Predictions of a model fitted to DFT for known or invented materials (not simulated directly)

- lanthanum palladium arsenide LaPd<sub>3</sub>As<sub>3</sub> [Iba2, no. 45]: ML-r²SCAN+rVV10 states at Fermi level with spin-orbit coupling 0.364 per eV per atom
- intermetallic RhPd<sub>2</sub>Au [P4/mmm, no. 123]: ML-r²SCAN states at Fermi level with spin-orbit coupling 0.81 per eV per atom
- TiTaMoIn [P4/mnc]: ML-r²SCAN states at Fermi level with spin-orbit coupling 0.437 per eV per atom
- intermetallic Ti<sub>2</sub>Au<sub>5</sub>W<sub>3</sub> [I-42m, no. 121]: ML-r²SCAN states at Fermi level with spin-orbit coupling 0.526 per eV per atom